| crystal | symmetry | system | functional | remark | result |
|---|---|---|---|---|---|
| Ga2 Mg1 O7 Sc2 | Pm, No. 6 | - | ML-r2SCAN | - | direction-averaged coefficient of linear thermal expansion (CLTE) at 300 K 6 10⁻⁶/K |
| Zr | Im-3m, No. 229 | dilute limit of Sr doping | ML-r2SCAN | - | dissolution energy from the elemental solute 1.8 eV |
| Cu3Au(111) bonded to scheelite-structured PbWO4(101) | - | - | ML-r2SCAN+rVV10 | this method failed a lab check | separation work 0.6 J m⁻² |
| Mg2TeSe | Cm | Li on Mg's site, in the growth that favours it most | ML-r2SCAN+rVV10 with HSE06 band edges | further charges may be stable | energy of defect formation with the Fermi level at the gap centre 0.3 eV |
| (100)-oriented C1 S3 Sc4 surface | P2/c, No. 13 | - | ML-r2SCAN | - | work function φ 3.0 eV |
| AlZrBOxNy glass (Al:Zr:B = 75:16:9, O:N = 40:60) | - | - | ML-r2SCAN with HSE06's shift | a learned potential made the glass; this method failed a lab check | estimated Tauc band gap 3.8 eV |
| SiZrOxNy glass (Si:Zr = 90:10, O:N = 18:82) | - | - | ML-r2SCAN | a learned potential made the glass | εs 9 |
| C1 Cd1 Zr2 | R-3m, No. 166 | Cd vacancy (Vac_Cd) diffusion, path: the easiest | ML-r2SCAN on a learned potential's paths | - | migration energy barrier 0.5 eV |
| Sr0.5Pb0.5HfO3/YInO3 interface on a (001) SrTiO3 substrate | - | - | an ML model of a dielectric-dependent hybrid+SOC | this method failed a lab check | valence band offset Ev(Sr0.5Pb0.5HfO3) − Ev(YInO3) 0.6 eV |
| Ge12 Nb3 Ta1 Ti2 | C222, No. 21 | - | ML-r2SCAN | - | B0 146 GPa |
| Li1 S23 Sn11 Y1 | P1, No. 1 | - | ML-r2SCAN | - | estimated bandgap 1.0 eV |
| In1 Mg3 Sn2 | Cmmm, No. 65 | migration of the Sn interstitial, path: the easiest | ML-r2SCAN on a learned potential's paths | - | migration energy barrier 0.2 eV |
| Ca2CoBN | Aem2 | - | ML-r2SCAN | - | B0 78 GPa |
| (001)-oriented La3 N4 Sc2 Si2 surface | I4/mmm, No. 139 | - | ML-RPBE | - | Ead of H using RPBE -0.1 eV |
| CaMg6Zr | P4/mmm | (110) surface | ML-RPBE | - | Ead of O using RPBE -2.3 eV |
| C16H14MnN3O4 | P-1, No. 2 | - | ML-r2SCAN+rVV10 | - | effective mass of a hole (m*h) 23 m_e |
| Ca5Ta4O15 | P-3m1 | O migration by the vacancy mechanism, charge: -2, path: the easiest | ML-HSE06 on a learned potential's paths | - | migration energy barrier 0.9 eV |
| LuBN2 | R-3c | interstitial N | ML-r2SCAN with HSE06 band edges | further charges may be stable | (+/0) thermodynamic transition level above the valence band edge 0.7 eV |
| La2Co3Sn | R-3m | - | ML-r2SCAN | - | estimated bandgap 0.0 eV |
| S1 Sn1 Te2 | P21/m, No. 11 | neutral Sn vacancy defect, Sn-rich | ML-r2SCAN+rVV10 | - | E_f 1.2 eV |
| amorphous SiO2/HfO2 with a mixed-oxide dipole layer (50% Sc, 50% Sn) | - | - | ML-r2SCAN | a learned potential made the glass; this method failed a lab check; the HfO2 is largely crystalline | threshold voltage shift -0.10 V |
| Sb29Se45Ti26 glass | - | - | ML-r2SCAN+rVV10 | a learned potential made the glass | volumetric mass density 5.1 g/cm³ |
| AgNi2AsO6 | R3 | - | ML-r2SCAN+U | - | effective mass of a hole (m*h) 6 m_e |
| (1-10)-oriented Ag1 O3 Te1 surface | P1, No. 1 | - | ML-r2SCAN+rVV10 | - | VBM depth below vacuum 6.0 eV |
| CsKYb2Bi2 | P4mm | (101) surface, from the bulk band edges | ML-r2SCAN+rVV10 | - | VBM depth below vacuum 2.2 eV |
| Cs1 S4 Si1 Y1 | P212121, No. 19 | - | ML-r2SCAN and r2SCAN+rVV10 | - | ε∞ 4.2 |
| Al1 Cd1 La3 S7 | P63, No. 173 | - | ML-r2SCAN | - | static k value 18 |
| P14Zr86 glass | - | - | ML-r2SCAN | a learned potential made the glass | volumetric mass density 6.4 g/cm³ |
| Hf1 O8 W2 | P213, No. 198 | H interstitial defect | ML-HSE06 | further charges may be stable | (+/0) thermodynamic transition level above the valence band edge 4.0 eV |
| Cd2 In1 Mo3 Se8 | R-3m, No. 166 | - | ML-r2SCAN | without LO-TO splitting | maximum zone-center phonon frequency (no LO-TO splitting) 253 cm-1 |
| F3 Sn1 | R-3, No. 148 | - | ML-HSE06 with spin-orbit coupling | - | estimated bandgap 4.5 eV |
| (21-1)-oriented La5 N2 surface | C2/c, No. 15 | - | ML-PBEsol | - | work function φ 2.7 eV |